A fitted model's guesses for known or invented materials:

Calculations on WTi6 (space group Cmcm, No. 63) with ML-DFT-r2SCAN yield an absorptive part ε_2 of the interband dielectric function averaged from 800 to 2500 nm of 47.9.
With ML-DFT-r2SCAN, we obtain for Ca3Al4 (space group Cmcm, No. 63) an absorptive part ε_2 of the interband dielectric function averaged from 800 to 2500 nm of 34.9.
With ML-DFT-r2SCAN, we obtain for Ni2SnAs (space group Pbcm, No. 57) an absorptive part ε_2 of the interband dielectric function averaged from 800 to 2500 nm of 37.6.
With ML-DFT-r2SCAN, we obtain for Y4Ga3Mo2P4O5 (space group R-3m) an absorptive part ε_2 of the interband dielectric function averaged from 800 to 2500 nm of 2.7.
Calculations on Sr2Ca3Pt2 (space group Cmce, No. 64) with ML-DFT-r2SCAN yield an absorptive part ε_2 of the interband dielectric function averaged from 800 to 2500 nm of 33.2.
With ML-DFT-r2SCAN, we obtain for PrZn2 (space group P6/mmm, No. 191) an absorptive part ε_2 of the interband dielectric function averaged from 800 to 2500 nm of 34.0.
With ML-r2SCAN+rVV10, we obtain for Sr2CuAu (space group R3m, No. 160) an absorptive part ε_2 of the interband dielectric function averaged from 800 to 2500 nm of 25.2.
With ML-DFT-r2SCAN, we obtain for VNi2Ir8 (space group C2/m, No. 12) an absorptive part ε_2 of the interband dielectric function averaged from 800 to 2500 nm of 98.6.